formula  symmetry  functional  mean electron effective mass [electron masses]
Na2Mn(NH2)4  P21/c  ML-r²SCAN  0.50
SrIn₂GeO₆  #14  ML-r²SCAN  0.30
Cs₃KAg₂H₆  #164  ML-r²SCAN  0.69
CsY₃Cd₅Te₉S  #1  ML-r²SCAN+rVV10  0.50
Sr2YNbO6  P21/c  ML-r²SCAN  0.90
NaWTaO6  Cm  ML-r²SCAN  1.56
Ge₁₃H₁₆N₄O₃  #2  ML-r²SCAN+rVV10  1.46
BiAtCl₂  #12  ML-r²SCAN+rVV10  0.50
AuPdF4  P21/c  ML-r²SCAN+U  2.45
Sr₃MnCl₈  #166  ML-r²SCAN+U+rVV10  1.59
Na2CuSb  Cmcm  ML-r²SCAN+rVV10  0.29
Mn₂AgPdF₈  #57  ML-r²SCAN+U  3.7
K2BaBe2F8  R-3m  ML-r²SCAN  0.57
praseodymium oxyiodide  #129  ML-r²SCAN+rVV10  1.18
Na₂Y₂Se₃Cl₂  #2  ML-r²SCAN  0.86
As₂Te₃O₁₁  #2  ML-r²SCAN+rVV10  1.29
YClF₂  #63  ML-r²SCAN  1.36
Lu₂VO₄(AsO₄)  #119  ML-r²SCAN  1.73
half-Heusler ZrNiPb  -  ML-r²SCAN  0.64
C₃₀H₂₈O₄Cr₄  #2  ML-r²SCAN+rVV10  13.5
BaSn₂Te₃  #164  ML-r²SCAN+rVV10  0.236
Sr₃Al₂F₁₂  #58  ML-r²SCAN  0.56
K₂Co(SeO₃)₂  #166  ML-r²SCAN  8.7
Yb₂Cu(SO₄)₂(SeO₃)₂  #4  ML-r²SCAN  37
KNaPdSe₂  #44  ML-r²SCAN+rVV10  0.59
CsYIn₂Cl₆  #146  ML-r²SCAN+rVV10  1.57
Nd6BiO12  P1  ML-r²SCAN  9.1
Ni₂Rh₂O₅  #12  ML-r²SCAN+U  1.58
Rb₃Ce₃PaTe₈  #166  ML-r²SCAN+rVV10  13.4
Rb₂LiAlP₂  #72  ML-r²SCAN+rVV10  0.52
HgMo3Se6  P-6m2  ML-r²SCAN+rVV10  0.73
Cs₄PoSe  #123  ML-r²SCAN+rVV10  0.34